At the ML-HSE level, MgSr3Sb2O9 (P-3m1) shows a high-frequency dielectric constant ε∞ of 3.59.
According to ML-HSE, Ca2P6O17 (P2_1) has a high-frequency dielectric constant ε∞ of 2.37.
According to ML-HSE, UPO4F (P-1) has a high-frequency dielectric constant ε∞ of 3.01.
According to ML-HSE, VO4 (C2/c) has a high-frequency dielectric constant ε∞ of 3.32.